ML-r2SCAN+rVV10 predicts that triclinic Ge18H24CuN2O12 (space group P-1) has a formation enthalpy of -0.58 eV per atom.
ML-r2SCAN meta-GGA gives cubic dicalcium germanide (for T = 300 K) a κ_lat without phonon-isotope scattering of 6.6 W/m·K.
ML-r2SCAN+rVV10 gives tetragonal Cu2CdSiTe4(001)/cubic CaO(100) (remark: this method failed a lab check) a work of separation of 0.60 J m-2.
ML-r2SCAN on a learned potential's paths predicts that O diffusion via vacancies in orthorhombic gadolinium aluminate (GdAlO3) (space group Pnma) (ion charge: -2, path: the easiest) has a migration energy ΔEm of 0.61 eV.
ML-r2SCAN meta-GGA predicts that NiOs on a ZrO2 substrate (remark: a learned potential made the glass) has an unrelaxed work of separation of 2.13 J m-2.
ML-r2SCAN+rVV10 gives SnO2-Al2O3 glass (molar ratio 66.7:33.3) (remark: a learned potential made the glass) a ρ of 5.23 g/cm3.
ML-r2SCAN meta-GGA predicts that the (102) orthorhombic K3AgSi4 surface (space group Pmc21) (from the bulk band edges) has an ionisation energy of 2.73 eV.
ML-r2SCAN meta-GGA predicts that the (100) surface of Ni2RhGa (space group I-4m2) has a vacuum work function of 4.68 eV.
ML-r2SCAN with HSE06 band edges gives the point defect V_{F} in rhombohedral Er3Al4O3F17 (space group R-3m) (remark: further charges may be stable; 4f levels left out) a (+/0) charge transition level above the VBM of 4.99 eV.
ML-r2SCAN meta-GGA gives V5RhGa2 (space group P-4m2) a room-temperature resistivity of 82 μΩ cm.
ML-r2SCAN meta-GGA gives the (Mn_Mo + Mo_Mn) defect complex in tetragonal MoZr2MnGe2 (space group P4mm) (charge: 0) a ΔE for site exchange of a nearby atom pair of 0.19 eV.
ML-r2SCAN meta-GGA gives half-Heusler LiGaSi (remark: without LO-TO splitting) a highest Γ-point phonon frequency of 361 cm-1.
ML-r2SCAN+rVV10 gives tetragonal BaMg2P2 (space group I4/mmm) (for T = 300 K) a κ_lat without phonon-isotope scattering of 4.2 W/m·K.
ML-r2SCAN meta-GGA gives the (111) cubic Ni2PdTe4 surface (space group Fd-3m) a vacuum work function of 4.74 eV.
ML-r2SCAN meta-GGA gives the (Th_Pt + Pt_Th) defect complex in rhombohedral Th3Pt4 (space group R-3) (charge: 0) a ΔE for site exchange of a nearby atom pair of 3.05 eV.
ML-r2SCAN+rVV10 gives B63N37 glass (density 3.486 g/cm³) (remark: a learned potential made the glass) a formation energy E_f of -0.41 eV per atom.
ML-r2SCAN meta-GGA gives SnO2-In2O3-Al2O3-SiO2 glass (molar ratio 52.6:15.4:12.8:19.2) (remark: a learned potential made the glass) a static dielectric constant of 12.1.
ML-r2SCAN+rVV10 predicts that hexagonal La3AgSnTe7 (space group P63) has a shear modulus of 21.0 GPa.
ML-r2SCAN+rVV10 predicts that orthorhombic Fr4IF3 (space group Cmmm) has an effective mass of a hole (m*h) of 2.55 m0.
ML-r2SCAN meta-GGA predicts that the neutral point defect V_{Zr} in cubic Zr3NiAl2N (space group Fd-3m) (in the zirconium-rich limit) has a defect formation enthalpy ΔHf of 3.80 eV.
ML-r2SCAN meta-GGA gives tetragonal In3Ba12Mg (space group P4/mmm) an estimated band gap Eg of 0.00 eV.
ML-HSE06 hybrid DFT gives ZnNi7Al16O32 (space group Cm) an estimated band gap Eg of 4.46 eV.
ML-DFT (PBEsol) predicts that trigonal Ca3Ni2H9 (space group P-3m1) has a room-temperature resistivity of 7.4 μΩ cm.
ML-r2SCAN+rVV10 with HSE06 band edges gives the point defect V_{Br} in monoclinic lithium tetrabromopalladate(II) (Li2PdBr4) (space group C2/m) (remark: further charges may be stable) a (0/-) charge transition level above the VBM of 1.93 eV.
ML-r2SCAN+rVV10 predicts that 1L-SnS supported on Mg(10-10) has an unrelaxed work of separation W_sep of 0.66 J m-2.
ML-r2SCAN meta-GGA predicts that ZrO2-TeO2-WO3-La2O3 glass (molar ratio 59.3:20.1:14.8:5.8) (remark: a learned potential made the glass) has a static dielectric constant of 19.5.
ML-r2SCAN meta-GGA predicts that the (130) orthorhombic GdIr surface (space group Cmcm) has a vacuum work function of 3.63 eV.
an ML model of the study of adsorption in HSE06 (starting from r2SCAN's structures) gives the (110) tetragonal CaMg2Pd3 surface (space group P4/mmm) a ΔE_ads(OH) at the HSE06 level of -1.21 eV.
an ML model of the study of adsorption in HSE06 (starting from r2SCAN+rVV10's structures) gives the (001) surface of TlI2 (space group I4/mmm) a ΔE_ads(CO) at the HSE06 level of 0.05 eV.
ML-r2SCAN meta-GGA gives the CdS(0001)–LaH2 interface an interface energy of -2.34 J m-2.
ML-r2SCAN+rVV10 gives orthorhombic Sr2Ta2O7(010)/monoclinic SrNb2O6(010) (remark: this method failed a lab check) a work of separation of 1.04 J m-2.
ML-r2SCAN meta-GGA gives triclinic La5Th3Ge6 (space group P1) a bulk modulus B of 66 GPa.